Estimated by a model fitted to DFT

surrogate r2SCAN+rVV10 gives a TiRu(110) (Pm-3m)/Ru(10-10) (P6_3/mmc) junction a work of separation of 5.31 J/m².
surrogate r2SCAN+rVV10 predicts that a film of In(101) on PbF2(110) (fluorite type) (remark: this method failed a lab check: a work of adhesion's change between two substrates) has a work of separation of 0.38 J/m².